Hf2B2O7 [Pnma]; ML-HSE06; estimated electronic band gap: 6.2 eV
YTi5Ag2SnTe5 [R-3m]; ML-HSE06 with spin-orbit coupling; estimated electronic band gap: 0.0 eV